Values estimated by a neural network for materials that may not exist (not calculations)

ML-r2SCAN and r2SCAN+rVV10 run on orthorhombic RhS2F3 [Pmn2_1, No. 31] finished: static dielectric constant = 7
ML-r2SCAN and r2SCAN+rVV10 run on ZnIn3SnP5 [C222] finished: static dielectric constant = 13